Estimated by a model fitted to DFT

Task: estimate the surrogate r²SCAN+rVV10 result for P63/mmc Nb2GaC(10-10) on P63mc ZnO(10-10) (remark: this method failed a lab check: work of separation).
Answer: separation work 1.41 J/m²

Q: What does surrogate r²SCAN+rVV10 give for the cubic LaRh₂(110)/orthorhombic NiGe(101) interface?
A: The separation work is 3.48 J/m².